However they are worded, all statements below give machine-learned estimates of the named method's results, not calculations or measurements. Some random noise has been added.

The entry for a Ta_i-O_i pair in zinc-blende SiGe (F-43m, No. 216, modeled as an ordered alloy) records the ML-predicted DFT-HSE06 complex binding energy (neutral pair from neutral constituents, positive if bound) as 0.3 eV.
Using ML-predicted DFT-HSE06, we find that the incremental binding energy (separate cluster and interstitial minus the combined complex, all neutral) for diamond-cubic Ge containing one platinum atom in an interstitial position attached to the dopant-decorated vacancy Sb4V is 1.76 eV.
We consider a Ta_i-N_i pair in germanium (Ge), for which the ML-predicted DFT-HSE06 binding energy (positive if they attract) (between neutral defects) is 2.24 eV.
In this work, the work of separation (relaxed, with the impurity staying on whichever surface gives the lower energy) for the interface between K (110) and MoC (10-11) containing 10.8 atoms/nm² of magnesium (remark: this method has passed no lab check, and failed one on pairs that react) at the ML-predicted r2SCAN+rVV10 level is about 0.9 J m⁻².
For the segregation energy of an interstitial sulfur atom located at the Si (100)/Al2O3 boundary (remark: an idealized interface; a learned potential made the glass), ML-predicted DFT-r2SCAN yields about -1.6 eV.
The table lists the ML-predicted r2SCAN+rVV10 separation energy per unit area (after relaxation, impurity kept on the side that minimizes the energy) for the Nb (110)/YB-ended YB2 (11-21) stack with 11.5 atoms of titanium per square nanometre between the layers (remark: this method has passed no lab check, and failed one on pairs that react) as 3.8 J m⁻².
For the complex formed when a single vanadium interstitial joins a complex of one vacancy and four Si on adjoining lattice sites in α-Ge, ML-predicted DFT-HSE06 gives the neutral-interstitial binding energy as about 4.2 eV.
The ML-predicted DFT-r2SCAN result for the dopant segregation energy (best interface site relative to the semiconductor interior, negative if the interface is preferred) of Ti on Ge (100) with a single zinc interstitial at the interface (remark: an idealized interface) is about -2.71 eV.
When substitutional lanthanum next to substitutional aluminum in Si is treated with ML-predicted DFT-HSE06, the binding energy E_b (energy cost of separating the pair) for neutral pair from neutral constituents is 1.13 eV.
Density functional theory with ML-predicted DFT-HSE06 puts the pair binding energy (neutral pair from neutral constituents, positive if bound) for the Pd-Pt pair (Pd_Si–Pt_Si) in Si at 0.16 eV.
For a system consisting of the zinc-on-Si substitution located at the Si (111)/BeAu boundary (remark: an idealized interface), the ML-predicted DFT-r2SCAN segregation energy (minimum dopant energy over interface sites minus its energy within the semiconductor) is -1.37 eV.
For the Ta_Si–Tiᵢ center in Si, the binding energy E_b (neutral defects, energy cost of separating the pair) expected from ML-predicted DFT-HSE06 is 1.45 eV.
Q: What is the ML-predicted DFT-r2SCAN segregation energy for a single beryllium atom replacing Si located at the Si (100)/Ca boundary (remark: an idealized interface)? A: -1.8 eV.
As for a S–Ru defect pair (S(Si)–Ruᵢ) in Si-I, the pairing energy (neutral pair from neutral constituents, positive if bound) with ML-predicted DFT-HSE06 comes out at 1.4 eV.
Turning to the palladium-selenium pair (Pd$_\text{Ge}$–Se$_\text{Ge}$) in zincblende SiGe (an ordered alloy), the ML-predicted DFT-HSE06 complex binding energy (positive means attraction) for neutral defects amounts to 1.6 eV.
Result for 1L-WS2 containing hydrogen on the S sublattice and silicon at a site normally held by S as nearest neighbours, ML-predicted DFT-HSE06 level, pair dissociation energy (energy needed to split the neutral pair into isolated neutral defects): 0.9 eV.
Next is a vacancy whose nearest neighbours include one Te and one Si in diamond-cubic Ge (Fd-3m), where ML-predicted DFT-HSE06 puts the total neutral-cluster binding energy at 2.37 eV.
